Machine-learning estimates for known or invented materials.

Crystal	Functional	Remark	Band offset CBM(insulator) − CBM(semiconductor) [eV]
a-Hf0.6La0.4O1.54N0.17–germanium interface	ML-r2SCAN with hybrid band edges	a learned potential made the glass; this method failed a lab check	2.53
a-Pr0.7Ta0.3O1.8–single-layer tungsten diselenide interface	ML-r2SCAN with hybrid band edges	a learned potential made the glass; this method failed a lab check; 4f levels left out	2.57
amorphous Y0.8Sr0.2O1.4 on Si	ML-r2SCAN with hybrid band edges	a learned potential made the glass; this method failed a lab check	1.48
a-B0.7Hf0.3O1.65–4H-SiC interface	ML-r2SCAN with hybrid band edges	a learned potential made the glass; this method failed a lab check	2.13
amorphous AlPO4 on monolayer MoS2	ML-r2SCAN with hybrid band edges	a learned potential made the glass; this method failed a lab check	2.86
amorphous La2O3 on SiGe	ML-r2SCAN with hybrid band edges	a learned potential made the glass; this method failed a lab check	2.15
a-Nb0.8Mg0.2O1.89P0.21–gallium nitride interface	ML-r2SCAN with hybrid band edges	a learned potential made the glass; this method failed a lab check	0.99
a-ZnO–single-layer molybdenum ditelluride interface	ML-r2SCAN with hybrid band edges	a learned potential made the glass; this method failed a lab check	-0.04
amorphous AlLuO3 on InGaAs2	ML-r2SCAN with hybrid band edges	a learned potential made the glass; this method failed a lab check	2.93
a-La0.8Al0.2O1.5–SiGe interface	ML-r2SCAN with hybrid band edges	a learned potential made the glass; this method failed a lab check	2.38
amorphous Hf0.8Al0.2O1.9 on monolayer MoSe2	ML-r2SCAN with hybrid band edges	a learned potential made the glass; this method failed a lab check	1.92
a-B0.7Si0.3ON0.43–4H-SiC interface	ML-r2SCAN with hybrid band edges	a learned potential made the glass; this method failed a lab check	3.38
a-Si0.8La0.2O1.9–gallium nitride interface	ML-r2SCAN with hybrid band edges	a learned potential made the glass; this method failed a lab check	3.59
amorphous P0.6La0.4O2.1 on monolayer MoS2	ML-r2SCAN with hybrid band edges	a learned potential made the glass; this method failed a lab check	3.59
a-Al0.5Er0.5O0.91N0.39–SiGe interface	ML-r2SCAN with hybrid band edges	a learned potential made the glass; this method failed a lab check; 4f levels left out	1.75
a-Ti0.7Hf0.3O2–gallium arsenide interface	ML-r2SCAN with hybrid band edges	a learned potential made the glass; this method failed a lab check	0.83
a-Lu2O3–Ga2AsSb interface	ML-r2SCAN with hybrid band edges	a learned potential made the glass; this method failed a lab check	2.28
a-Hf0.7Sr0.3O1.7–gallium nitride interface	ML-r2SCAN with hybrid band edges	a learned potential made the glass; this method failed a lab check	1.97
a-Al0.9Si0.1O1.55–single-layer tungsten diselenide interface	ML-r2SCAN with hybrid band edges	a learned potential made the glass; this method failed a lab check	1.37
amorphous Hf0.8Zr0.2O2 on 4H-SiC	ML-r2SCAN with hybrid band edges	a learned potential made the glass; this method failed a lab check	0.76
a-Ta2S5–4H-SiC interface	ML-r2SCAN with hybrid band edges	a learned potential made the glass; this method failed a lab check	0.39
amorphous Y0.8La0.2O1.5 on GaN	ML-r2SCAN with hybrid band edges	a learned potential made the glass; this method failed a lab check	1.47
amorphous Tb0.8Ga0.2O1.5 on 4H-SiC	ML-r2SCAN with hybrid band edges	a learned potential made the glass; this method failed a lab check; 4f levels left out	-0.17
a-N2O5–gallium nitride interface	ML-r2SCAN with hybrid band edges	a learned potential made the glass; this method failed a lab check	2.66
a-Tl0.5Zr0.5O1.5N0.17–gallium nitride interface	ML-r2SCAN with hybrid band edges	a learned potential made the glass; this method failed a lab check	0.66
a-Sn0.6Hf0.4O2–gallium nitride interface	ML-r2SCAN with hybrid band edges	a learned potential made the glass; this method failed a lab check	-0.27
a-Hf0.9Ti0.1O2–indium phosphide interface	ML-r2SCAN with hybrid band edges	a learned potential made the glass; this method failed a lab check	2.27
a-Si0.8Ru0.2O2–4H-SiC interface	ML-r2SCAN with hybrid band edges	a learned potential made the glass; this method failed a lab check	1.56
a-NbTaO5–indium antimonide interface	ML-r2SCAN with hybrid band edges	a learned potential made the glass; this method failed a lab check	1.91
a-P0.7Ta0.3O2.5–Ga2AsP interface	ML-r2SCAN with hybrid band edges	a learned potential made the glass; this method failed a lab check	1.80
a-B2Ge2O7–single-layer tungsten diselenide interface	ML-r2SCAN with hybrid band edges	a learned potential made the glass; this method failed a lab check	1.14
a-Ta2Si2O9–InAlAs2 interface	ML-r2SCAN with hybrid band edges	a learned potential made the glass; this method failed a lab check	1.37